The numbers that follow are not calculations or measurements: all are machine-learned estimates of what the specified method would give. Some random noise has been added.

Q: What is the ML-estimated HSE06 pairwise binding energy for a complex of Pd substituting for Ge and Na at a site normally held by Si at nearest-neighbour separation in SiGe, ordered as zinc blende (the real alloy is random) (remark: all defects neutral)? A: about 1.95 eV.
For SiGe (F-43m) with B substituting for Si sitting right next to Bi substituting for Si, the association energy (energy released on pairing, with all species neutral) at the ML-estimated HSE06 level of theory is 1.5 eV.
Q: What is the ML-estimated HSE06 defect-defect binding energy for the 1NN complex of one Ti atom in an interstitial position with Ca on the Si sublattice in Si (remark: all defects neutral)? A: 2.2 eV.
Note that the ML-estimated HSE06 pair dissociation energy (energy needed to split the neutral pair into isolated neutral defects) for Pt on the Ge sublattice next to an extra Li atom between lattice sites in Ge (Fd-3m) is 1.31 eV.
Property: pair binding energy; system: the nearest-neighbour pair of substitutional Cd on the Ge site and a substitutional Na atom in germanium (remark: all defects neutral); ML-estimated HSE06 value: about 1.6 eV.
For the Mg_Ge substitutional defect in the first coordination shell of the Br_Ge substitutional defect in SiGe (F-43m) (remark: all defects neutral), the defect-pair binding energy expected from ML-estimated HSE06 is about 1.61 eV.
For reference, the ML-estimated HSE06 cluster binding energy (isolated neutral vacancy and dopants minus the neutral cluster) for the Mg2GeV cluster in Si is 5.0 eV.
The ML-estimated HSE06 prediction for the defect binding energy (pair and separate parts all uncharged, positive means bound) of In on a host lattice site immediately neighbouring Pt at a site normally held by Si in Si is 0.5 eV.
For the binding energy of the added interstitial of the complex formed when interstitial Pd joins a vacancy with three P on neighbouring lattice sites in silicon (remark: all defects neutral), ML-estimated HSE06 yields about 3.7 eV.
The ML-estimated HSE06 pairwise binding energy for the 1NN complex of Nb at a site normally held by Ge with an extra Cr atom between lattice sites in SiGe (F-43m) (remark: all defects neutral) is 2.17 eV.
Checked the ML-estimated HSE06 pairwise binding energy for the Y-on-Ge substitution and interstitial Pt in adjacent positions in the Ge lattice (remark: all defects neutral) and got 2.60 eV.
